Estimated by a model fitted to DFT

{"compound": "P6/mmm NbAu2(11-20) on Pm-3m SrMnO3(100)", "method": "surrogate r²SCAN+rVV10", "remark": "this method failed a lab check: work of separation", "interfacial work of separation [J/m²]": 3.11}
{"compound": "I4/mmm In(001) on Fm-3m LiF(100)", "method": "surrogate r²SCAN+rVV10", "remark": "this method failed a lab check: work of separation", "interfacial work of separation [J/m²]": 0.22}
{"compound": "I4/mcm TiSb2(101) on Fm-3m HoAs(100)", "method": "surrogate r²SCAN+rVV10", "interfacial work of separation [J/m²]": 0.98}
{"compound": "I4/mmm Gd2BiO2(101) on P6_3/mmc Ti(10-10)", "method": "surrogate r²SCAN+rVV10", "interfacial work of separation [J/m²]": 2.78}
{"compound": "P-3m1 Ti2O(10-10) on Immm Na2PtO2(011)", "method": "surrogate r²SCAN+rVV10", "remark": "this method failed a lab check: work of separation", "interfacial work of separation [J/m²]": 1.43}
{"compound": "Im-3m W(110) on Cmcm FeAl6(111)", "method": "surrogate r²SCAN+rVV10", "interfacial work of separation [J/m²]": 4.16}
{"compound": "Fm-3m Rh(111) on Pnma PtSi(011)", "method": "surrogate r²SCAN+rVV10", "interfacial work of separation [J/m²]": 3.8}
{"compound": "Pm-3m LaSn3(110) on Fm-3m RbBr(100)", "method": "surrogate r²SCAN+rVV10", "remark": "this method failed a lab check: work of separation", "interfacial work of separation [J/m²]": 0.36}
{"compound": "P-42_1c Pd4S(001) on I4/mmm In(001)", "method": "surrogate r²SCAN+rVV10", "interfacial work of separation [J/m²]": 3.22}
{"compound": "Pd(111) on MoO3(100)", "method": "surrogate r²SCAN+rVV10", "remark": "this method failed a lab check: a work of adhesion's change between two substrates", "interfacial work of separation [J/m²]": 0.89}
{"compound": "I4/m Nb5Te4(100) on Fm-3m TbAs(100)", "method": "surrogate r²SCAN+rVV10", "interfacial work of separation [J/m²]": 0.39}
{"compound": "P-6m2 MoC(11-20) on Pnma Ru4Si3(010)", "method": "surrogate r²SCAN+rVV10", "interfacial work of separation [J/m²]": 3.92}
{"compound": "Pm-3m VIr3(100) on Pm-3m LaMg(100)", "method": "surrogate r²SCAN+rVV10", "interfacial work of separation [J/m²]": 4.25}
{"compound": "Fm-3m LaBi(100) on P3_121 GaPO4(10-12)", "method": "surrogate r²SCAN+rVV10", "remark": "this method failed a lab check: work of separation", "interfacial work of separation [J/m²]": 1.64}
{"compound": "P6_3/mmc Re(10-10) on P-6m2 TaN(10-11)", "method": "surrogate r²SCAN+rVV10", "interfacial work of separation [J/m²]": 5.07}
{"compound": "Ir(001) on Sc-ended ScB2(0001) (aluminium diboride structure)", "method": "surrogate r²SCAN+rVV10", "remark": "this method has passed no lab check, and failed one on pairs that react", "interfacial work of separation [J/m²]": 5.99}